The following values are all machine-learning estimates of the named functional's results, rather than calculations or measurements. Some random noise has been added.

In the case of a Zr–Ag defect pair (Zr_W–Ag_i) in 2H-tungsten disulfide, the binding energy (positive if they attract) (between neutral defects) from estimated HSE06 hybrid DFT is 1.51 eV.
Note on the complex formed by S on the C site and Bi on the C site in 4H-SiC (No. 186): complex binding energy (energy released on pairing) for neutral pair from neutral constituents with estimated HSE06 hybrid DFT is 0.3 eV.
When O-site Te neighboring Y-site Mg (TeO–MgY) in cubic yttrium(III) oxide (Ia-3, #206) is treated with estimated HSE06 hybrid DFT, the Eb (neutral defects, positive if bound) is about 2.02 eV.
For the Ta_i defect at the plane of contact between HfH2 and Si(100) (remark: an idealized interface), the estimated r2SCAN meta-GGA segregation energy (final minus initial energy as the dopant leaves the semiconductor interior for the best interface site) is -1.4 eV.
